monoclinic AgZnBSe3 (P21, no. 4); ML-r2SCAN+rVV10; low-frequency dielectric constant: 9
trigonal BaTaSbS6 (P312, no. 149); ML-r2SCAN and r2SCAN+rVV10; low-frequency dielectric constant: 22
RbNbO3 (Fd-3m); ML-r²SCAN; low-frequency dielectric constant: 94
Y2GeS4 (Pnma); ML-r2SCAN and r2SCAN+rVV10; low-frequency dielectric constant: 23